The room-temperature ML-estimated energy gap in HfSn2S6 is 2.04 electron-volts.